Learned estimates of DFT results (not calculations):

crystal	symmetry	theory	infrared intensity I<sub>IR</sub> of the strongest IR-active phonon [km/mol]
Li<sub>2</sub>Mg<sub>6</sub>Al<sub>3</sub>AgS<sub>12</sub>	C2, No. 5	ML-r2SCAN	1293